- SV9 (space group C2/m), (20-1) facet: ML-r²SCAN+rVV10 work function 4.0 eV